Learned estimates of DFT results for known or invented materials (not simulated directly)

When monoclinic Ga2Mg2N4Sr (space group Cm, monoclinic) is calculated with ML-r2SCAN+rVV10, the estimated band gap is 2.3 eV.
We ran ML-r2SCAN+U+rVV10 on monoclinic FeO6SnTi (space group P2_1/c, monoclinic) and found that its estimated band gap is 0.6 eV.